Rough figures, taken from calculations and perturbed at random

approximate HSE06 hybrid DFT gives Ag_Zn–In_Zn in ZnO an E_bind for EF at the CBM (energy cost of separating the pair) of 0.81 eV.
approximate HSE06 hybrid DFT gives Cd on Ga's site next to Sc on Ga's site in wurtzite GaN (space group P63mc) an E_bind for Cd_Ga[1−] + Sc_Ga[0] → (Cd_Ga–Sc_Ga)[1−] (energy cost of separating the pair) of -0.33 eV.
approximate HSE06 hybrid DFT gives S_O–N_i in monoclinic HfO2 (remark: S_O–N_i(-1) can rearrange into a lower defect; S_O–N_i can rearrange into a lower defect; N_i can rearrange into a lower defect; a level of S_O–N_i may be missing) an E_bind for S_O[0] + N_i[1−] → (S_O–N_i)[1−] (energy cost of separating the pair) of -0.06 eV.
approximate HSE06 hybrid DFT predicts that V_O–V_O in theta-Al2O3 has an E_bind for V_O[1−] + V_O[0] → (V_O–V_O)[1−] (energy cost of separating the pair) of -0.23 eV.
approximate HSE06 hybrid DFT gives N_O–S_O in beta-Ga2O3 an E_bind for neutral defects (energy cost of separating the pair) of 0.31 eV.
approximate HSE06 hybrid DFT predicts that Ti_Si–H_i in 4H-SiC has an E_bind for Ti_Si[0] + H_i[1+] → (Ti_Si–H_i)[1+] (energy cost of separating the pair) of 1.05 eV.
approximate HSE06 hybrid DFT predicts that Li_Zn–Si_Ga in InGaZnO4 (space group P2/m) (alloy with ordered site occupancy) has an E_bind for Li_Zn[1−] + Si_Ga[1+] → (Li_Zn–Si_Ga)[0] (energy cost of separating the pair) of 0.15 eV.
approximate HSE06 hybrid DFT gives B_Al–N_i in AlN (remark: the host may rearrange around B_Al–N_i(-3); B_Al–N_i(-3) may not be converged) an E_bind for B_Al[0] + N_i[3−] → (B_Al–N_i)[3−] (energy cost of separating the pair) of 1.75 eV.